Neural-network predictions:

YB2 on GaN(10-10) by ML-r2SCAN meta-GGA => γ_int 1.0 J/m^2